Predictions of a model fitted to DFT for known or invented materials (not calculations)

According to ML-r2SCAN+rVV10 with HSE06 band edges, monolayer Bi2Te3 on PtTe (remark: this method failed a lab check) has a barrier height ΦBn of -0.27 eV.
At the ML-r2SCAN+rVV10 with HSE06 band edges level, 1L-WSe2 supported on Rh(100) (remark: this method failed a lab check) shows a barrier height ΦBn of 0.96 eV.
At the ML-r2SCAN+rVV10 with HSE06 band edges level, monolayer MoSe2 on 1T-TaSe2 (remark: this method failed a lab check) shows a barrier height ΦBn of 1.13 eV.
At the ML-r2SCAN+rVV10 with HSE06 band edges level, 1L-PdS2 supported on TaN(100) (remark: this method failed a lab check) shows a barrier height ΦBn of 0.97 eV.
At the ML-r2SCAN+rVV10 with HSE06 band edges level, 1L-arsenene supported on ZrN(100) (remark: this method failed a lab check) shows a barrier height ΦBn of 0.31 eV.
According to ML-r2SCAN+rVV10 with HSE06 band edges, 1L-BiOI supported on RuO2(110) (remark: this method failed a lab check) has a barrier height ΦBn of 0.28 eV.
At the ML-r2SCAN+rVV10 with HSE06 band edges level, 1L-PbI2 supported on Fe(110) (remark: this method failed a lab check) shows a barrier height ΦBn of 0.66 eV.
According to ML-r2SCAN+rVV10 with HSE06 band edges, monolayer Bi2Te3 on As(01-12) (remark: this method failed a lab check) has a barrier height ΦBn of -0.53 eV.